Estimated by a model fitted to DFT

At the ML-estimated r2SCAN level, S_Si with a neighbouring V_Si in charge state +2 in SiC [P63mc] (4H) shows a rate-limiting migration barrier of 6.35 eV.
According to ML-estimated HSE06, a nearest-neighbor pair of a Mn_i interstitial and an extra, interstitial Cu atom in α-Al2O3 [R-3c] has a binding energy (positive if they attract) (Cu_i(-1) + Mn_i(-1) → Cu_i–Mn_i(-2)) of 0.78 eV.
At the ML-HSE06 level, interstitial O next to interstitial vanadium (V, which isn't a vacancy) in monoclinic HfO2 [P21/c] (remark: shallow levels aren't counted) shows an ε(0/+1) − Ev of 3.17 eV.
At the ML-estimated HSE06 level, a single S atom replacing As paired with the Ga interstitial at nearest-neighbour distance in zinc-blende GaAs [F-43m] (remark: shallow levels aren't counted) shows a thermodynamic +2/0 level above the valence band of 1.07 eV.
According to ML-predicted HSE06, the nearest-neighbour pair of a single Hf atom replacing Al and C at a site normally held by Al in wurtzite AlN [P63mc] (remark: shallow levels aren't counted) has a +1/0 thermodynamic level below the CBM of 2.3 eV.
According to ML-HSE06, a Be_i interstitial beside Fe at a Zr site in monoclinic ZrO2 has a binding energy (positive if they attract) (Fe_Zr(+1) + Be_i(+2) → Fe_Zr–Be_i(+3)) of -0.16 eV.
According to surrogate HSE06, Fe on Hf's site next to Ta on Zr's site in HfZrO4 [Pc] (an ordered alloy) (remark: shallow levels aren't counted) has a thermodynamic -4/-5 level above the valence band of 5.55 eV.
According to ML-HSE06, a C atom occupying a Ga site next to Si on the Ga site in β-Ga2O3 has a binding energy (positive if they attract) (Fermi level at the host's own trapped hole's level) of -0.1 eV.
According to ML-estimated HSE06, a Lu atom occupying a Ga site paired with a P atom occupying a N site in alpha-GaN has a charge-neutral pair binding energy of -0.41 eV.
At the ML-r2SCAN level, interstitial S atoms [+2] in fluorite CaF2 shows a migration enthalpy of 1.29 eV.
At the ML-HSE06 level, a nearest-neighbor pair of a silicon interstitial and phosphorus on the silicon site in diamond cubic Si [Fd-3m] shows a binding energy with the Fermi level at the valence band's top of -0.72 eV.
According to ML-estimated HSE06, substitutional P on the O site directly beside one Mg atom in place of a host Si atom in α-quartz SiO2 (remark: shallow levels aren't counted) has a position of the -1/-2 level above the VBM of 5.56 eV.
At the estimated HSE06 level, a complex of Fe on the Zn site and N substituting for O in wurtzite ZnO [P63mc] (remark: shallow levels aren't counted) shows a ε(+1/0) above the valence band maximum of 1.07 eV.
According to estimated HSE06, vacancy-mediated S diffusion in C [Fd-3m] (diamond-cubic, on C's site, paired with a vacancy of C, charge +1) has a migration barrier of 7.73 eV.
At the ML-HSE06 level, the B_Si-Nb_Si pair in beta-Si3N4 (remark: shallow levels aren't counted) shows a position of the +1/0 level above the VBM of 0.19 eV.